# Machine-learning estimates for possibly hypothetical materials

ML-r2SCAN+rVV10 run on SnAsSe glass (atomic ratio Sn:As:Se = 18:28:54) (remark: a learned potential made the glass) finished: density = 4.87 g/cm³
an ML model of a dielectric-dependent hybrid + SOC run on junction between potassium tantalate and KNb0.5Sb0.5O3, (001) orientation, at the in-plane lattice constant of BiGa0.75In0.25O3 (remark: this method failed a lab check) finished: electron barrier from the first layer into the second = 0.71 eV
ML-r2SCAN+rVV10 run on SiCN:H glass (68 at.% Si, 12 at.% C, 8 at.% N and 12 at.% H, ρ = 2.058 g/cm³) (remark: a learned potential made the glass) finished: Young's modulus = 95 GPa
ML-r2SCAN meta-GGA run on trigonal calcium titanium copper oxide Ca3TiCu2O9 (space group P-3m1), (10-10)-oriented surface finished: surface energy = 0.90 J/m2
ML-r2SCAN+rVV10 with HSE06 band edges run on Ti(0001) on Hf-ended SrHfO3(010) (orthorhombic perovskite structure) finished: electron barrier = 1.45 eV
ML-HSE06 hybrid DFT run on monoclinic Sc2C3N6 (space group C2/m) finished: estimated band gap = 2.93 eV
ML-r2SCAN meta-GGA run on Sr2Sc2B4O11 (space group P-1) finished: electronic permittivity by r2SCAN = 3.16
ML-r2SCAN+rVV10 run on iron carbide (110)/titanium trialuminide (001) (remark: this method failed a lab check) finished: work of separation = 4.11 J/m²
ML-r2SCAN meta-GGA run on cubic Lu-Hf-In compound LuHf2In (space group Fm-3m), (311)-oriented surface finished: surface energy = 1.53 J/m2
ML-r2SCAN meta-GGA run on stack with a mixed oxide of actinium (75%) and niobium (25%) between amorphous SiO2 and amorphous HfO2 (remark: a learned potential made the glass; this method failed a lab check; the HfO2 is largely crystalline) finished: threshold shift = -0.502 V
ML-r2SCAN meta-GGA run on triclinic Cu3V4Tm6Se12O9 (space group P1) (remark: 4f levels left out) finished: estimated band gap = 0.00 eV
ML-r2SCAN meta-GGA run on Ga34.8La5.2O60 glass (remark: a learned potential made the glass) finished: formation energy = -2.44 eV/atom
ML-r2SCAN meta-GGA run on Y4Rh2Cu (space group R-3m) finished: bulk modulus = 83 GPa
ML-r2SCAN meta-GGA run on tetragonal Au6Pd3Sn4Zr2Th (space group P4/nmm) finished: plasma frequency = 3.25 eV
ML-r2SCAN meta-GGA run on LaC2 on GaN(10-10) finished: interface energy = 0.67 J/m²
ML-r2SCAN meta-GGA run on LaY3Sc2S6 (space group C2/m) finished: formation energy = -2.22 eV/atom
ML-r2SCAN+rVV10 with HSE06 band edges run on aluminum tetraoxycarbide (010) on top of AcGdAs2(001) (P-4m2) [zincblende (100)] (remark: 4f levels left out) finished: valence offset (film less substrate) = -3.45 eV
ML-HSE06 hybrid DFT run on triclinic VAl7InLa7O24 (space group P1) finished: estimated band gap = 3.17 eV
ML-r2SCAN meta-GGA run on cubic lithium indium selenide LiInSe2 (space group Fd-3m) finished: electronic permittivity by r2SCAN = 7.37
ML-HSE06 hybrid DFT run on MgSb2O4 (space group Cmcm), (010) surface, from the bulk band edges finished: ionization energy = 5.54 eV
ML-r2SCAN meta-GGA run on tetragonal Tm-Au compound TmAu8 (space group I4/mmm) finished: formation energy = -0.33 eV/atom
ML-vdW-DF3-opt2 run on ZnAl2SbAsSe4 (space group R3m) finished: estimated band gap = 0.85 eV
ML-HSE06 hybrid DFT run on orthorhombic lithium platinum selenide Li2PtSe2 (space group Cmc2_1), arsenic on the selenium site (remark: further charges may be stable) finished: transition level above valence band (+1/0) = 0.16 eV
an ML model of a dielectric-dependent hybrid + SOC run on junction between β-AlIn0.25Ga0.75O3 and β-In0.25Ga1.75O3, (001) orientation, at the in-plane lattice constant of β-AlGaO3 (remark: this method failed a lab check) finished: hole barrier from the first layer into the second = -0.16 eV
ML-r2SCAN meta-GGA run on triclinic Nb3Hf6C2S4O3F3 (space group P1) finished: estimated band gap = 0.00 eV
ML-HSE06 + SOC run on MgS0.5625Se0.1875Te0.25/In0.875Ga0.125As0.9375P0.0625 on InP(001) (remark: this method failed a lab check) finished: electron barrier from the first layer into the second = -1.29 eV
ML-r2SCAN+rVV10 with HSE06 band edges run on ML palladium disulfide on a Cu3Au(111) electrode (remark: this method failed a lab check) finished: electron barrier = 0.53 eV
ML-r2SCAN meta-GGA run on cubic scandium palladium hydride Sc2PdH6 (space group Fm-3m) (remark: without LO-TO splitting) finished: highest zone-center phonon frequency = 1578 cm-1
ML-r2SCAN meta-GGA run on orthorhombic strontium copper oxide SrCuO2 (space group Cmcm) finished: mean electron effective mass = 3.2 m_e
ML-r2SCAN meta-GGA run on monoclinic Y-In-Ga compound Y3In2Ga2 (space group C2/m) finished: plasma frequency = 3.14 eV
ML-r2SCAN meta-GGA run on body-centered cubic As, isolated Ag solute atom finished: heat of solution from its element = 0.21 eV
an ML model of a dielectric-dependent hybrid + SOC run on junction between barium zirconate and Ba0.5Sr0.5ZrO3, (001) orientation, at the in-plane lattice constant of PbSnO3 (remark: this method failed a lab check) finished: electron barrier from the first layer into the second = 0.22 eV